| formula | symmetry | method | estimated bandgap energy [eV] |
|---|---|---|---|
| triclinic C$_{14}$H$_{11}$NO$_2$ | P$\bar{1}$, no. 2 | ML-r2SCAN+rVV10 | 2.5 |